Values estimated by a neural network for real and hypothetical materials (not calculations).

According to ML-r²SCAN shifted to the HSE06 gap, LuNb3O9 [Pnma] has a birefringence at 589 nm of 0.092.
According to ML-r²SCAN+rVV10 shifted to the HSE06 gap, Ag4SnTe3 [Cc] has a birefringence at 589 nm of 0.69.
At the ML-r²SCAN shifted to the HSE06 gap level, CsNS2O4F2 [P21/c] shows a birefringence at 589 nm of 0.029.
According to ML-r²SCAN+rVV10 shifted to the HSE06 gap, Ba4SbAsBr2 [P2/m] has a birefringence at 589 nm of 0.156.
At the ML-r²SCAN shifted to the HSE06 gap level, Na8CeSn6O18 [R-3m] shows a birefringence at 589 nm of 0.078.
According to ML-r²SCAN+rVV10 shifted to the HSE06 gap, KNaRbBr3 [P21/m] has a birefringence at 589 nm of 0.0061.
At the ML-r²SCAN+rVV10 shifted to the HSE06 gap level, ordered Cs2Rb0.5Na0.5As [P-6m2] shows a birefringence at 589 nm of 0.33.
According to ML-r²SCAN+rVV10 shifted to the HSE06 gap, Mg5Cu3Cl4F12 [C2/m] has a birefringence at 589 nm of 0.134.